Rough figures, taken from calculations and perturbed at random

1. monoclinic HfO2 [P21/c], Sc_Hf-Sr_Hf pair: approximate HSE06 complex binding energy with E_F at mid-gap -0.62 eV